Machine-learning estimates, not calculations

P21/m HfTe3(001) on Fddd SrN6(001) was studied in estimated r2SCAN+rVV10 (remark: this method failed a lab check: work of separation), where its ideal work of separation (W$_{sep}$) equals 0.19 J/m^2.
Within estimated r2SCAN+rVV10, NbGe$_2$ (0001) on a CaF$_2$ (111) substrate (remark: this method failed a lab check: work of separation) is found to have an ideal work of separation (W$_{sep}$) of 0.65 J/m^2.
Within estimated r2SCAN+rVV10, Fm-3m Cu(111) on Fd-3m C(100) (remark: this method failed a lab check: work of separation) is found to have an ideal work of separation (W$_{sep}$) of 3.09 J/m^2.
Pm-3m LuPd(110) on P63/mcm Mn5Ge3(10-10) was studied in estimated r2SCAN+rVV10, where its ideal work of separation (W$_{sep}$) equals 2.47 J/m^2.
the MoB$_2$ (01$\bar{1}$2)–Rh (001) interface was studied in estimated r2SCAN+rVV10 (remark: this method has passed no lab check, and failed one on pairs that react), where its separation work equals 4.84 J/m^2.
AgBr (100) on a LiH (100) substrate was studied in estimated r2SCAN+rVV10, where its ideal work of separation (W$_{sep}$) equals 0.4 J/m^2.
YF$_3$ (101) on a MgAl$_2$Se$_4$ (0001) substrate was studied in estimated r2SCAN+rVV10, where its ideal work of separation (W$_{sep}$) equals 0.26 J/m^2.
Within estimated r2SCAN+rVV10, HfRu (111) on a Co$_2$MnSi (111) substrate is found to have an ideal work of separation (W$_{sep}$) of 4.4 J/m^2.
the rutile-structured SiO$_2$ (100)–Cu$_3$Au (111) interface was studied in estimated r2SCAN+rVV10 (remark: this method failed a lab check: a work of adhesion's change between two substrates), where its separation work equals 0.34 J/m^2.
TiIr$_3$ (100) on a Nb$_3$Te (100) substrate was studied in estimated r2SCAN+rVV10, where its ideal work of separation (W$_{sep}$) equals 5.15 J/m^2.
Within estimated r2SCAN+rVV10, CoAl (100) on a Pt$_3$Si (11$\bar{1}$) substrate is found to have an ideal work of separation (W$_{sep}$) of 4.55 J/m^2.
MgTe$_2$ (100) on an YN (100) substrate was studied in estimated r2SCAN+rVV10, where its ideal work of separation (W$_{sep}$) equals 0.58 J/m^2.
CoSi$_2$ (111) on a RbDyO$_2$ (10$\bar{1}$1) substrate was studied in estimated r2SCAN+rVV10 (remark: this method failed a lab check: work of separation), where its ideal work of separation (W$_{sep}$) equals 0.64 J/m^2.
Mo$_3$B$_2$ (201) on a Fe (100) substrate was studied in estimated r2SCAN+rVV10, where its ideal work of separation (W$_{sep}$) equals 4.33 J/m^2.
Within estimated r2SCAN+rVV10, YH$_2$ (111) on a CsH (100) substrate (remark: this method failed a lab check: work of separation) is found to have an ideal work of separation (W$_{sep}$) of 0.5 J/m^2.
Ag (110) on a PrBr$_3$ (11$\bar{2}$0) substrate was studied in estimated r2SCAN+rVV10 (remark: this method failed a lab check: work of separation), where its ideal work of separation (W$_{sep}$) equals 0.38 J/m^2.